At the ML-HSEsol level, Mg3HgSe4 [P-43m] (remark: without LO-TO splitting) shows a highest phonon wavenumber at q = 0 (without LO–TO splitting) of 299 1/cm. According to ML-r²SCAN, Rb2Cu2PuS4 [C2/m] has a compression modulus of 39.3 GPa.